Calculated results with some random noise added

Crystal & Symmetry & System & Functional & Remark & Result \\
\hline
α-Al₂O₃ & - & complex of magnesium replacing aluminum and carbon replacing aluminum (MgAl–CAl) & approximate HSE & C_Al–Mg_Al(-5) has rearranged away from the named sites; the host may rearrange around C_Al–Mg_Al(-5); some electrons of C_Al–Mg_Al(-5) may be the host's own; C_Al–Mg_Al(-5) may not be converged; C_Al–Mg_Al(-6) can rearrange into a lower defect; C_Al–Mg_Al(-6) has rearranged away from the named sites; the host may rearrange around C_Al–Mg_Al(-6); some electrons of C_Al–Mg_Al(-6) may be the host's own; C_Al–Mg_Al(-6) may not be converged & ε(-5/-6) − Ev 7.55 eV \\
monoclinic HfO₂ & P2₁/c & complex of tungsten replacing hafnium and carbon replacing oxygen (WHf–CO) & approximate HSE & C_O–W_Hf can rearrange into a lower defect & ε(-1/-2) − Ev 5.17 eV \\